Machine-learning estimates, not calculations

When C on Si's site next to interstitial Cr in 4H-SiC (space group P63mc) is calculated with ML-predicted HSE06, the binding energy (positive if they attract) (C_Si(0) + Cr_i(+2) → C_Si–Cr_i(+2)) is 1.63 eV. We ran ML-HSE06 on Cl at the As position paired with Re at the B position in cubic BAs and found that its binding energy (positive if they attract) (Cl_As(+1) + Re_B(+1) → Cl_As–Re_B(+2)) is 0.65 eV. We ran ML-estimated HSE06 on I at the O position paired with a H interstitial defect in corundum (Al2O3) and found that its binding energy (positive if they attract) (I_O(+2) + H_i(+1) → I_O–H_i(+3)) is -0.24 eV. When In on Zr's site next to W on Hf's site in HfZrO4 (space group Pc) (an ordered alloy) is calculated with ML-HSE06, the binding energy (positive if they attract) (In_Zr(0) + W_Hf(+2) → In_Zr–W_Hf(+2)) is 0.19 eV.